ML-r2SCAN with hybrid band edges predicts that an amorphous Lu2Zn2O5/GaN stack (remark: a learned potential made the glass; this method failed a lab check) has a conduction-band offset ΔEc (Lu2Zn2O5 relative to GaN) of 0.31 eV.